Estimated by a model fitted to DFT

estimated HSE06 predicts that Ag at a Cd site paired with F in place of one Te atom in zinc-blende CdTe has a binding energy (positive if they attract) (Fermi level at mid-gap) of 0.62 eV. estimated HSE06 gives Y occupying one Hf site next to the K_Hf substitutional defect in m-HfO2 a fixed-charge binding energy (q = +1) of 0.44 eV. ML-HSE06 predicts that the first-neighbour pair formed by Cu on the Zr sublattice and the O_i defect in monoclinic ZrO2 has a binding energy (positive if they attract) (between neutral defects) of 1.44 eV. estimated HSE06 predicts that Li on Si's site next to a vacancy of N in β-Si3N4 has a complex binding energy for total charge +2 of 3.83 eV. ML-predicted HSE06 predicts that Be occupying one Al site directly beside Fe at a site normally held by Al in α-Al2O3 has an association energy for Be_Al(-1) + Fe_Al(0) → Be_Al–Fe_Al(-1) of 0.21 eV. ML-estimated HSE06 predicts that substitutional Ge on the Zr site directly beside the Mo-on-Si substitution in zircon, ZrSiO4 has an energy gain upon Ge_Zr(-1) + Mo_Si(0) → Ge_Zr–Mo_Si(-1) of 0.93 eV. surrogate HSE06 gives P on O's site next to interstitial Cl in anatase TiO2 a pair binding energy at total charge -1 of 0.37 eV. estimated HSE06 gives the Cd_In-Lu_In pair in zinc-blende InP a Fermi-level-dependent binding energy at the conduction band's bottom of 0.01 eV. ML-predicted HSE06 predicts that a complex of substitutional Al on the Hf site and a single Na interstitial at nearest-neighbour separation in HfZrO4 in Pc (an ordered alloy) has a binding energy (positive if they attract) (Al_Hf(-1) + Na_i(0) → Al_Hf–Na_i(-1)) of 0.69 eV. ML-predicted HSE06 predicts that Pt at a site normally held by Si with the Au_Si substitutional defect as its nearest neighbour in silicon has a binding energy (positive if they attract) (Au_Si(0) + Pt_Si(+1) → Au_Si–Pt_Si(+1)) of 1.4 eV. ML-predicted HSE06 predicts that a complex of substitutional carbon on the nitrogen sublattice and a nitrogen interstitial in wurtzite AlN has a binding energy for C_N(+1) + N_i(+1) → C_N–N_i(+2) of 3.13 eV. surrogate HSE06 gives the first-neighbour pair formed by Y occupying one Ga site and one Mo atom in place of a host Ga atom in wurtzite GaN a binding energy for Mo_Ga(+2) + Y_Ga(0) → Mo_Ga–Y_Ga(+2) of 0.15 eV. ML-estimated HSE06 gives a complex of one Sr atom in place of a host In atom and Ge on the In sublattice at nearest-neighbour separation in crystalline InGaZnO4, with Ga and Zn ordered in rows a binding energy (positive if they attract) (Ge_In(+1) + Sr_In(0) → Ge_In–Sr_In(+1)) of 0.38 eV. ML-estimated HSE06 gives B occupying one Si site and Al substituting for C side by side in 4H-SiC a binding energy (positive if they attract) (Al_C(+1) + B_Si(-1) → Al_C–B_Si(0)) of 2.09 eV. ML-HSE06 gives the Zr_Be-Cr_i complex in bromellite (BeO) an energy gain upon Zr_Be(+2) + Cr_i(0) → Zr_Be–Cr_i(+2) of 1.46 eV. estimated HSE06 gives the Mo_In substitutional defect in the first coordination shell of W substituting for In in bixbyite In2O3 in Ia-3 a binding energy (attraction positive) for Mo_In(+1) + W_In(+3) + e⁻ → Mo_In–W_In(+3) of -0.29 eV. ML-HSE06 gives the 1NN complex of the Cd-on-Si substitution with substitutional F on the O site in low quartz (SiO2) a Fermi-level-dependent binding energy at the valence band's top of 1.16 eV. estimated HSE06 gives Sc at a site normally held by Ga next to Sn at a site normally held by Ga in β-Ga2O3 a fixed-charge binding energy for Sc_Ga(0) + Sn_Ga(+1) → Sc_Ga–Sn_Ga(+1) of 0 eV. surrogate HSE06 gives a complex of substitutional tellurium on the germanium sublattice and an iron interstitial in germanium a binding energy, neutral complex from neutral partners of 0.17 eV. ML-predicted HSE06 predicts that a complex of substitutional copper on the gallium sublattice and lanthanum on the gallium site in zinc-blende GaAs has a binding energy when E_F lies at the conduction band's bottom of 0.12 eV. ML-HSE06 predicts that substitutional lithium on the molybdenum sublattice paired with a fluorine atom at an interstitial site in 2H-MoS2 in P63/mmc has a binding energy (Fermi level at the conduction band's bottom) of -0.55 eV. ML-predicted HSE06 predicts that substitutional Sc on the Ce site and a single H interstitial side by side in ceria (CeO2) in Fm-3m has a fixed-charge binding energy for Sc_Ce(0) + H_i(+1) → Sc_Ce–H_i(+1) of 0.55 eV.